# Estimates from a network trained on simulations for real and hypothetical materials (not simulated directly)

ML-r2SCAN meta-GGA run on Li₂WO₃(TeO₃) (P2₁/c) (remark: without LO-TO splitting) finished: ω_max(Γ) = 949 cm^-1
ML-r2SCAN meta-GGA run on Cd₃Co(MoN)₃ (P6₃/m) (remark: without LO-TO splitting) finished: ω_max(Γ) = 751 cm^-1
ML-r2SCAN+rVV10 run on Sn₄Si₂TeSe₂S₅ (P1) (remark: without LO-TO splitting) finished: ω_max(Γ) = 524 cm^-1
ML-r2SCAN meta-GGA run on CsLi2ScO3 (P-6) (remark: without LO-TO splitting) finished: ω_max(Γ) = 646 cm^-1
ML-r2SCAN+rVV10 run on Pd₂SiO₆ (C2/m) (remark: without LO-TO splitting) finished: ω_max(Γ) = 711 cm^-1
ML-r2SCAN meta-GGA run on Ta₃Al₂P₇S₂₄O₄ (R3) (remark: without LO-TO splitting) finished: ω_max(Γ) = 872 cm^-1
ML-r2SCAN meta-GGA run on Nd3Hf3Ge3As8Au3 (P1) (remark: without LO-TO splitting) finished: ω_max(Γ) = 245 cm^-1
ML-r2SCAN+U run on CaV2O5 (Pmmn) (remark: without LO-TO splitting) finished: ω_max(Γ) = 966 cm^-1
ML-r2SCAN meta-GGA run on Li₅TiN₃ (Imm2) (remark: without LO-TO splitting) finished: ω_max(Γ) = 808 cm^-1
ML-r2SCAN+U run on Rb₃Mo₂O₈ (C2/c) (remark: without LO-TO splitting) finished: ω_max(Γ) = 941 cm^-1
ML-r2SCAN meta-GGA run on Hf₃Bi (Cmcm) (remark: without LO-TO splitting) finished: ω_max(Γ) = 173 cm^-1
ML-r2SCAN meta-GGA run on Ga2Pd11Ru5 (Pnma) (remark: without LO-TO splitting) finished: ω_max(Γ) = 254 cm^-1
ML-r2SCAN meta-GGA run on LaY(BO₃)₂ (Pmn2₁) (remark: without LO-TO splitting) finished: ω_max(Γ) = 1366 cm^-1
ML-r2SCAN+U run on CuTlF5 (C2/c) (remark: without LO-TO splitting) finished: ω_max(Γ) = 549 cm^-1
ML-r2SCAN+rVV10 run on Cs₂AgVSe₄ (Fddd) (remark: without LO-TO splitting) finished: ω_max(Γ) = 358 cm^-1
ML-r2SCAN meta-GGA run on SrBiBO₄ (P2₁/m) (remark: without LO-TO splitting) finished: ω_max(Γ) = 975 cm^-1